Machine-learning estimates, not calculations

Within ML-HSE06, a nearest-neighbor pair of Mg in place of one Ga atom and Cu at a Ga site in zinc-blende GaAs is found to have a binding energy (positive if they attract) (Cu_Ga(-2) + Mg_Ga(-1) → Cu_Ga–Mg_Ga(-3)) of -0.55 eV. Within surrogate HSE06, the N_i defect next to substitutional Ge on the Sn site in rutile SnO2 is found to have an energy released by the reaction Ge_Sn(0) + N_i(+2) → Ge_Sn–N_i(+2) of 0.55 eV.